As<sub>22</sub>Ge<sub>25</sub>Se<sub>6</sub>Si<sub>13</sub>Te<sub>34</sub> glass | ML-r2SCAN+D3 (remark: a learned potential made the glass) | formation energy E<sub>f</sub>: 0.05 eV per atom
amorphous Si13Bi7S62Te18 | ML-r2SCAN+D3 (remark: a learned potential made the glass) | formation energy E<sub>f</sub>: -0.26 eV per atom
Al<sub>0.83</sub>Ta<sub>0.17</sub>O<sub>1.67</sub> glass | ML-r²SCAN (remark: a learned potential made the glass) | formation energy E<sub>f</sub>: -3.08 eV per atom
amorphous Ti49Si45Mg6 oxide | ML-r²SCAN (remark: a learned potential made the glass) | formation energy E<sub>f</sub>: -2.95 eV per atom
amorphous Ge52Ga11S26Te11 | ML-r2SCAN+D3 (remark: a learned potential made the glass) | formation energy E<sub>f</sub>: -0.14 eV per atom
As<sub>13</sub>S<sub>78</sub>Sb<sub>9</sub> glass | ML-r2SCAN+D3 (remark: a learned potential made the glass) | formation energy E<sub>f</sub>: 0.00 eV per atom
Si<sub>0.53</sub>Al<sub>0.41</sub>Sr<sub>0.06</sub>O<sub>x</sub>N<sub>y</sub> glass (N/(N+O) = 0.3) | ML-r²SCAN (remark: a learned potential made the glass) | formation energy E<sub>f</sub>: -2.40 eV per atom
Al<sub>0.59</sub>Si<sub>0.24</sub>Y<sub>0.17</sub>O<sub>x</sub>N<sub>y</sub> glass (N/(N+O) = 0.12) | ML-r²SCAN (remark: a learned potential made the glass) | formation energy E<sub>f</sub>: -2.94 eV per atom
amorphous Mg31Al29Si28Ti12 oxide | ML-r²SCAN (remark: a learned potential made the glass) | formation energy E<sub>f</sub>: -3.01 eV per atom
amorphous Si79Y11Mg10 oxynitride with 30% N | ML-r²SCAN (remark: a learned potential made the glass) | formation energy E<sub>f</sub>: -2.37 eV per atom
Ga<sub>0.97</sub>Sr<sub>0.03</sub>O<sub>x</sub>N<sub>y</sub> glass (N/(N+O) = 0.13) | ML-r²SCAN (remark: a learned potential made the glass) | formation energy E<sub>f</sub>: -2.05 eV per atom
Si<sub>0.52</sub>La<sub>0.44</sub>Ti<sub>0.04</sub>O<sub>x</sub>N<sub>y</sub> glass (N/(N+O) = 0.17) | ML-r²SCAN (remark: a learned potential made the glass) | formation energy E<sub>f</sub>: -2.99 eV per atom